# Estimates from a network trained on simulations for real and hypothetical materials

| compound | symmetry | functional | surface energy per unit area [J/m2] |
|---|---|---|---|
| tetragonal Sn₃Pt₄YBa₂(201) surface | P4̄m2 | ML-DFT (r2SCAN) | 0.80 |
| tetragonal IrMg₂(001) surface | I4/mmm | ML-DFT (r2SCAN) | 0.60 |
| triclinic PtNaCsAs₂(010) surface | P1̄ | ML-r2SCAN+rVV10 | 0.33 |
| orthorhombic ZrPb₅Si₄O₁₅(150) surface | Cmm2 | ML-DFT (r2SCAN) | 0.80 |
| rhombohedral Ni₇Ta₈B₆(011̄2) surface | R3̄ | ML-DFT (r2SCAN) | 3.02 |
| orthorhombic CdNaCsTe₂(001) surface | Cccm | ML-r2SCAN+rVV10 | 0.33 |
| orthorhombic CuRb₂O₂(110) surface | Immm | ML-DFT (r2SCAN) | 0.30 |
| orthorhombic AlTaHf₂(131) surface | Cmcm | ML-DFT (r2SCAN) | 2.16 |